Learned estimates of DFT results

ML-r2SCAN+rVV10 predicts that monoclinic AgSc$_{6}$Sn$_{2}$Te$_{3}$ in C2/m has an estimated band gap E$_{g}$ of 0.00 eV.
ML-DFT-r2SCAN gives SrBe2Si2O7 in C2/c an estimated band gap E$_{g}$ of 6.34 eV.
ML-r2SCANh gives Na15V3MoW2S24 in C2/m an estimated band gap E$_{g}$ of 1.96 eV.
ML-r2SCAN+rVV10 gives rhombohedral CoF$_{6}$Sn in R-3 an estimated band gap E$_{g}$ of 1.66 eV.
ML-DFT-PBEsol gives tetragonal AsS$_{2}$Sn$_{3}$ in I4/mmm an estimated band gap E$_{g}$ of 0.00 eV.
ML-DFT-r2SCAN gives orthorhombic Ge$_{3}$Sr$_{2}$Zn$_{5}$ in Ibam an estimated band gap E$_{g}$ of 0.00 eV.
ML-r2SCAN+rVV10 gives orthorhombic MgMoO$_{4}$ in Cmcm an estimated band gap E$_{g}$ of 4.27 eV.
ML-DFT-r2SCAN gives LaTbGaSn in P4/mnc (remark: 4f levels left out) an estimated band gap E$_{g}$ of 0.00 eV.
ML-DFT-r2SCAN predicts that cubic SnTe$_{2}$Y$_{3}$ in Pm-3n has an estimated band gap E$_{g}$ of 0.00 eV.
ML-DFT-r2SCAN gives monoclinic AlMoW$_{3}$ in C2/m an estimated band gap E$_{g}$ of 0.00 eV.
ML-r2SCAN+rVV10 predicts that tetragonal BrHOPRbV in I-4 has an estimated band gap E$_{g}$ of 1.22 eV.
ML-DFT-r2SCAN gives monoclinic In$_{5}$Lu$_{3}$S$_{12}$ in P2$_{1}$/m an estimated band gap E$_{g}$ of 1.91 eV.
ML-r2SCAN+rVV10 predicts that Y5SnBi4 in I4/m has an estimated band gap E$_{g}$ of 0.00 eV.
ML-r2SCAN+rVV10 gives monoclinic Ga$_{3}$S$_{4}$ in P2$_{1}$/c an estimated band gap E$_{g}$ of 2.38 eV.
ML-r2SCAN+U+rVV10 gives monoclinic Br$_{8}$Fe$_{2}$Tl in C2/m an estimated band gap E$_{g}$ of 0.26 eV.
ML-r2SCAN+rVV10 gives trigonal ordered Cs$_{0.5}$Na$_{2.5}$Bi in P3m1 an estimated band gap E$_{g}$ of 0.13 eV.
ML-r2SCAN+rVV10 gives monoclinic Al$_{4}$GeO$_{7}$ in C2/c an estimated band gap E$_{g}$ of 3.96 eV.
ML-DFT-r2SCAN gives trigonal Ag$_{6}$AlY$_{2}$ in P-3m1 an estimated band gap E$_{g}$ of 0.00 eV.
ML-r2SCANh gives MnHf2TaN5 in C2 an estimated band gap E$_{g}$ of 1.64 eV.
ML-DFT-r2SCAN predicts that As2Se5 in P21/c has an estimated band gap E$_{g}$ of 1.54 eV.
ML-DFT-r2SCAN gives Sr2Y4Sn3O2 in I4/mmm an estimated band gap E$_{g}$ of 0.00 eV.
ML-DFT-r2SCAN predicts that monoclinic Co$_{2}$Hf$_{4}$Ni$_{3}$P$_{5}$Sc$_{8}$ in C2 has an estimated band gap E$_{g}$ of 0.00 eV.
ML-r2SCAN+U predicts that tetragonal CrMg$_{24}$O$_{32}$V$_{3}$Zn$_{4}$ in I4/mmm has an estimated band gap E$_{g}$ of 0.63 eV.
ML-r2SCAN+rVV10 predicts that monoclinic C$_{22}$H$_{34}$Cu$_{2}$Np$_{2}$O$_{4}$S$_{4}$ in C2/m has an estimated band gap E$_{g}$ of 1.36 eV.
ML-r2SCAN+rVV10 gives hexagonal Al$_{3}$O$_{21}$RbSe$_{8}$ in P-62c an estimated band gap E$_{g}$ of 3.95 eV.
ML-DFT-r2SCAN predicts that cubic Ba$_{6}$In$_{2}$N in Fm-3m has an estimated band gap E$_{g}$ of 0.00 eV.
ML-r2SCAN+rVV10 predicts that In2H14C14BrO4F7 in P-1 has an estimated band gap E$_{g}$ of 3.55 eV.
ML-DFT-r2SCAN predicts that orthorhombic CrOZr$_{3}$ in Cmcm has an estimated band gap E$_{g}$ of 0.00 eV.
ML-r2SCAN+rVV10 gives tetragonal As$_{10}$Ge$_{2}$HgTl$_{2}$ in P-4m2 an estimated band gap E$_{g}$ of 0.41 eV.
ML-DFT-r2SCAN predicts that orthorhombic CSnTaY in Cmcm has an estimated band gap E$_{g}$ of 0.00 eV.
ML-r2SCAN+rVV10 predicts that orthorhombic Ba$_{7}$PoTe$_{5}$ in Cmcm has an estimated band gap E$_{g}$ of 0.00 eV.
ML-r2SCAN+rVV10 predicts that Ta2O5(CO2) in I4/mcm has an estimated band gap E$_{g}$ of 2.66 eV.